In place of calculations or measurements, all entries below give a machine-learned model's estimate of what the named method would yield. Some random noise has been added.

Result for Os(0001)/δ-MoN-type MoN(0001) with 9.4e14 atoms/cm² of S between film and substrate (remark: not checked against measurements), estimated r2SCAN level, work of adhesion (energy per area to part the interface into relaxed surfaces, leaving the impurity where the energy is lower): about 1.16 J/m².
Evaluating the interfacial work of separation for a layer of Be(0001) on a substrate of B-ended NbB2(0001) (aluminium diboride structure) with 13.7 atoms/nm² of S sandwiched between them (remark: this method has passed no lab check, and failed one on pairs that react) with estimated r2SCAN+rVV10 gives about 1.4 J/m2.
In the case of a single Na interstitial at the boundary between SiGe(001) and a film of amorphous Dy0.9Si0.1O1.55 (remark: an idealized interface; a learned potential made the glass), the interface segregation energy (lowest-energy interface site minus semiconductor bulk site) from estimated r2SCAN is about -3.11 eV.
For the relaxed work of separation (impurity left on the energetically preferred surface) for the Ga(010)/Sr-ended cubic perovskite-type SrVO3(001) interface after the addition of 1.2e15 H atoms per square centimetre (remark: not checked against measurements), the estimated r2SCAN value is 0.3 J/m2.
In estimated r2SCAN+rVV10, the relaxed work of separation (cost per unit area of detaching the film, with the impurity on the more favourable face) associated with ZrN(110) (rock salt structure) covered first with 13.5 S atoms per square nanometre and then with Sn(100) (remark: this method has passed no lab check, and failed one on pairs that react) is about 0.5 J/m².
Entry for Bi(0001) on ThO2(111) (fluorite structure) with N impurities at 5.8e14 cm⁻² where the two meet (remark: this method failed a lab check: a work of adhesion's change between two substrates): estimated r2SCAN+rVV10 relaxed separation energy per unit area = 0.29 J/m².
Applied to a layer of Tl(0001) on a substrate of lithium metasilicate-type Li2SiO3(100) with 3.0e14 atoms/cm² of B sandwiched between them (remark: not checked against measurements), estimated r2SCAN gives the relaxed work of adhesion as 0.22 J/m².
According to estimated r2SCAN+rVV10, the relaxed work of separation for a layer of Mo(110) on a substrate of TaN(11-20) (ε-TaN structure) with 2.6 atoms/nm² of B sandwiched between them (remark: this method has passed no lab check, and failed one on pairs that react) equals 2.89 J/m².
Turning to Pt(001) on TeO2(101) (paratellurite structure) with 5.4 atoms/nm² of S between them (remark: not checked against measurements), the estimated r2SCAN relaxed adhesion energy (work per area to split the interface, minimized over which surface keeps the impurity) amounts to 0.23 J/m².
Within estimated r2SCAN, the segregation energy (negative when the best interface site is more stable than a site inside the semiconductor) for the YTe/Si(111) heterointerface hosting the F interstitial (remark: an idealized interface) comes to -3.3 eV.
Within estimated r2SCAN, the dopant segregation energy for an interface between HfGe (FeB type) and Si(111) containing Al on a host lattice site (remark: an idealized interface) comes to about -1.3 eV.
Estimated r2SCAN | an interstitial Cr atom at the boundary between SiGe(110) and a film of WSi2 (remark: an idealized interface) | energy of segregation (dopant at the optimal interface site minus dopant in the semiconductor) | about -1.0 eV
Estimated r2SCAN+rVV10 | NiSi2(110) (fluorite structure) coated with TiN(001), with 2.4 atoms/nm² of F at the boundary (remark: this method has passed no lab check, and failed one on pairs that react) | relaxed interfacial work of separation | 0.8 J/m²
The estimated r2SCAN functional places the segregation energy (negative when the best interface site is more stable than a site inside the semiconductor) for Sn (white tin) on Ge(111) with the B interstitial at the interface (remark: an idealized interface) at about -2.2 eV.
